ML-r²SCAN gives PtV₃O₉ [C2/c, No. 15] a speed of longitudinal sound waves of 4.09 km s⁻¹.

ML-r²SCAN predicts that ZnHg₃Se₄ [P4̄3m, No. 215] has an electron–LO-phonon coupling constant αe of 0.206.